Surrogate-model predictions

compound, method, remark, work of separation [J/m2]
Zr(0001) deposited on Ti-terminated 312 MAX-structured Ti3AlC2(0001), ML-r²SCAN+rVV10, "this method has passed no lab check, and failed one on pairs that react", 3.92